Wherever a method is named below, the value is a machine-learned estimate of what it would give, not a calculation or measurement. Some random noise has been added.

As for interstitial Mn trapped by a cluster of four N substituted next to a vacancy in germanium (remark: all defects neutral), the interstitial-to-cluster binding energy with estimated HSE06 comes out at 1.5 eV.
When Y substituting for Sn adjacent to a single O vacancy in SnO (P4/nmm) is treated with estimated HSE06, the complex binding energy (sum of the two neutral formation energies minus that of the neutral pair) is about 0.22 eV.
The dopant segregation energy (positive if the dopant prefers the semiconductor interior to every interface site) that estimated r2SCAN assigns to one vanadium atom in an interstitial position at the interface that Ge(001) forms with amorphous SiO2 (remark: an idealized interface; a learned potential made the glass) is -2.76 eV.
[estimated r2SCAN+rVV10] The work of separation (relaxed, with the impurity staying on whichever surface gives the lower energy) for the Pt3Sn(111)/rutile-type MgF2(101) interface after the addition of N at a coverage of 0.12 ML (remark: this method failed a lab check: a work of adhesion's change between two substrates) is about 0.7 J/m².
For a system consisting of germanium containing Na on a host lattice site and the Na_Ge substitutional defect as nearest neighbours, the estimated HSE06 pair stabilization energy (energy saved by combining two neutral defects into a neutral complex) is 2.4 eV.
At the estimated HSE06 level, the binding energy (separated minus paired, all defects neutral) for the Ta-on-Ga substitution directly beside interstitial Ta in InGaZnO4 (P2/m) is -1.2 eV.
Using estimated r2SCAN, we find that the bulk-to-interface segregation energy for Au at an interstitial site placed at the LaGe-on-Si(001) interface (remark: an idealized interface) is -2.45 eV.
